These calculated values have been blurred a little, so none is exact

formula & symmetry & case & functional & remark & result \\
\hline
monoclinic HfO2 & - & C on O's site next to C on O's site & approximate HSE06 & a level of C_O–C_O may be missing & charge-neutral pair binding energy 4.85 eV \\
α-Al2O3 & - & C on Al's site next to Ca on Al's site & approximate HSE06 & the host may rearrange around C_Al–Ca_Al(+2) & +3/+2 charge-state transition energy above the VBM 0.3 eV \\
4H-SiC & - & complex of Ga in place of one Si atom and a H interstitial & approximate HSE06 & - & complex binding energy for total charge 0 1.48 eV \\
HfZrO4 & Pc & Y_Zr-H_i pair, an ordered alloy & approximate HSE06 & - & defect-pair binding energy for Y_Zr(-1) + H_i(-1) → Y_Zr–H_i(-2) 0.4 eV \\
wurtzite GaN & P63mc & P on the N site next to substitutional Sn on the Ga sublattice & approximate HSE06 & - & binding energy for all-neutral constituents -0.61 eV \\
monoclinic ZrO2 & - & N_O-Sc_Zr pair & approximate HSE06 & - & reaction energy gain for N_O(-1) + Sc_Zr(-1) → N_O–Sc_Zr(-2) -0.38 eV \\
α-quartz SiO2 & P3221 & 1NN complex of substitutional Al on the Si site with S at a site normally held by O & approximate HSE06 & - & +1/0 thermodynamic level below the CBM 6.05 eV \\